Surrogate-model predictions

formula & theory & remark & work of separation [J/m²] \\
\hline
orthorhombic Sr$_{2}$Nb$_{2}$O$_{7}$ (010) on hexagonal TlInS$_{2}$ (10$\bar{1}$2) & ML-estimated r2SCAN+rVV10 & - & 0.48 \\
cubic BaNbO$_{3}$ (100) on cubic TiW (100) [bcc (100)] & ML-estimated r2SCAN+rVV10 & - & 2.88 \\
cubic Nb$_{3}$Al$_{2}$C (100) on cubic KCl (100) & ML-estimated r2SCAN+rVV10 & this method failed a lab check: work of separation & 0.59 \\
tetragonal SnO$_{2}$ (100) on orthorhombic FeAs$_{2}$ (010) & ML-estimated r2SCAN+rVV10 & - & 1.02 \\
cubic ScAs (100) on cubic TaIr$_{3}$ (111) & ML-estimated r2SCAN+rVV10 & - & 2.78 \\
monoclinic Ni$_{3}$Sn$_{4}$ (100) on orthorhombic Sr$_{2}$Si (001) & ML-estimated r2SCAN+rVV10 & this method failed a lab check: work of separation & 1.93 \\
cubic LiZn (111) on cubic FeRh (110) & ML-estimated r2SCAN+rVV10 & - & 2.25 \\
cubic LuIr$_{2}$ (111) on orthorhombic Ag$_{3}$Sn (100) & ML-estimated r2SCAN+rVV10 & - & 2.81 \\
Fm-3m Co2FeSi(100) on I-4 Zr3Te(110) & ML-estimated r2SCAN+rVV10 & - & 4.85 \\
tetragonal CuAl$_{2}$ (101) on cubic BaMoO$_{3}$ (100) & ML-estimated r2SCAN+rVV10 & - & 1.9 \\
trigonal PdTe$_{2}$ (0001) on cubic MgO (100) & ML-estimated r2SCAN+rVV10 & this method failed a lab check: work of separation & 0.41 \\
R-3 CaPdF6(01-12) on Fd-3m ZnAl2O4(111) & ML-estimated r2SCAN+rVV10 & - & 1.94 \\
Pm-3m RuAl(100) on Im-3m Cr(111) & ML-estimated r2SCAN+rVV10 & - & 6.25 \\
orthorhombic YF$_{3}$ (101) on rhombohedral RbErO$_{2}$ (10$\bar{1}$4) & ML-estimated r2SCAN+rVV10 & - & 0.87 \\
cubic ScPt$_{3}$ (110) on cubic Cu$_{3}$NbSe$_{4}$ (110) & ML-estimated r2SCAN+rVV10 & this method failed a lab check: work of separation & 2.21 \\
cubic CdSe (110) on tetragonal SrMoO$_{4}$ (112) & ML-estimated r2SCAN+rVV10 & - & 0.37 \\